Surrogate-model predictions

wurtzite GaN [P63mc], complex of Ag at a Ga site and a C atom at an interstitial site by estimated HSE06 (remark: shallow levels aren't counted) => transition level for +2/+1 relative to the VBM 0.15 eV
c-Si, Mn interstitial next to a vanadium interstitial by ML-predicted HSE06 (remark: shallow levels aren't counted) => ε(+/0) − Ev 0.79 eV
wurtzite AlN, complex of a single N atom replacing Al and a single Zn atom replacing Al at nearest-neighbour separation by ML-predicted HSE06 (remark: shallow levels aren't counted) => 0/-1 level, VBM-referenced 2.82 eV
alpha-Al2O3 [R-3c], nearest-neighbor pair of a rhenium atom occupying an aluminum site and a C_Al substitution by ML-HSE06 (remark: shallow levels aren't counted) => position of the +1/0 level above the VBM 4.18 eV
cubic BN, Na_B-C_i complex by estimated HSE06 (remark: shallow levels aren't counted) => transition level for +2/+1 relative to the VBM 0.3 eV
4H-SiC [P63mc], Cu on C's site next to a vacancy of C by surrogate HSE06 (remark: shallow levels aren't counted) => thermodynamic -1/-2 level above the valence band 2.71 eV
wurtzite ZnO, complex of N in place of one O atom and Sr replacing a Zn atom by surrogate HSE06 (remark: shallow levels aren't counted) => 0/-1 level, VBM-referenced 1.79 eV
monoclinic ZrO2 [P21/c], nearest-neighbour configuration of an extra Cl atom between lattice sites and a single Co interstitial by estimated HSE06 (remark: shallow levels aren't counted) => +2/+1 level, VBM-referenced 2.71 eV
beta-Ga2O3 [C2/m], Zn on Ga's site next to interstitial Cr by ML-predicted HSE06 (remark: shallow levels aren't counted) => position of the +2/+1 level above the VBM 1.86 eV
bixbyite In2O3, nearest-neighbor pair of a Ca_In substitution and an Al atom occupying an In site by ML-estimated HSE06 (remark: shallow levels aren't counted) => +2/+1 ionization level above the VBM 0.13 eV
monoclinic HfO2 [P21/c], F on O's site next to Mn on Hf's site by ML-estimated HSE06 (remark: shallow levels aren't counted) => location of ε(+2/+1) above the valence band edge 0.75 eV
fluorite CaF2, Si on F's site next to interstitial H by ML-HSE06 (remark: shallow levels aren't counted) => E(-1/-3) − E_VBM 8.02 eV
alpha-quartz SiO2 [P3221], P on the O site next to a F atom at an interstitial site by ML-estimated HSE06 (remark: shallow levels aren't counted) => -1/-2 charge-state transition energy above the VBM 5.35 eV
cubic BAs [F-43m], Li on B's site next to Zn on B's site by ML-predicted HSE06 (remark: shallow levels aren't counted) => thermodynamic charge transition level (-2/-3) from the valence band 1.5 eV
beta-Si3N4 [P63/m], Sn on Si's site next to interstitial vanadium (V, which isn't a vacancy) by ML-HSE06 hybrid DFT (remark: shallow levels aren't counted) => transition level above valence band (-2/-3) 5.64 eV
sinoite (Si2N2O), Ag_Si-Ga_Si pair by ML-predicted HSE06 (remark: shallow levels aren't counted) => location of ε(0/-1) above the valence band edge 1.16 eV
α-SnO [P4/nmm], complex of substitutional silicon on the tin sublattice and an extra, interstitial chromium atom by ML-estimated HSE06 (remark: shallow levels aren't counted) => transition level above valence band (+2/+1) 0.56 eV
rhombohedral LaAlO3, V_La-V_La complex by ML-predicted HSE06 (remark: shallow levels aren't counted) => position of the 0/-1 level above the VBM 0.64 eV
HfZrO4 [Pc], O_Zr substitutional defect immediately neighbouring substitutional F on the O site, an ordered alloy by ML-HSE06 (remark: shallow levels aren't counted) => position of the 0/-1 level above the VBM 3.04 eV